ML-DFT-HSE06 predicts that Pb$_{6}$In$_{2}$Se$_{5}$S$_{4}$ (P4$_{2}$/nmc) has a high-frequency dielectric constant ε$_{∞}$ of 10.7. ML-DFT-r2SCAN gives POCl3 (Pnma) an electronic contribution to the dielectric constant from r2SCAN of 2.54. ML-DFT-HSE06 gives Ag$_{2}$HP$_{3}$O$_{9}$ (P$\bar{1}$) a high-frequency dielectric constant ε$_{∞}$ of 2.69. ML-DFT-r2SCAN predicts that AcH(CN$_{2}$) (P2$_{1}$/m) has an electronic contribution to the dielectric constant from r2SCAN of 4.16. ML-DFT-r2SCAN predicts that BaRbI$_{3}$ (R$\bar{3}$) has a high-frequency dielectric constant ε$_{∞}$ of 2.90. ML-DFT-r2SCAN gives Al$_{2}$MgSi$_{3}$O$_{10}$ (P$\bar{1}$) a high-frequency dielectric constant ε$_{∞}$ of 2.68. ML-r²SCAN and r²SCAN+rVV10 predicts that CdZnS$_{2}$ (I$\bar{4}$2d) has a high-frequency dielectric constant ε$_{∞}$ of 5.47. ML-DFT-r2SCAN gives BeCu$_{2}$SiS$_{4}$ (Pmn2$_{1}$) a high-frequency dielectric constant ε$_{∞}$ of 6.57. ML-r²SCAN and r²SCAN+rVV10 predicts that PbCuSrRb$_{2}$Br$_{11}$ (P$\bar{1}$) has a high-frequency dielectric constant ε$_{∞}$ of 5.80. ML-DFT-r2SCAN gives ThMgN$_{2}$ (I4$_{1}$/amd) an electronic contribution to the dielectric constant from r2SCAN of 7.19. ML-DFT-HSE06 gives La$_{2}$GeTe$_{4}$ (Pbam) a high-frequency dielectric constant ε$_{∞}$ of 11.3. ML-r²SCAN and r²SCAN+rVV10 gives PdCuRbSe$_{5}$ (P2$_{1}$/m) a high-frequency dielectric constant ε$_{∞}$ of 9.0.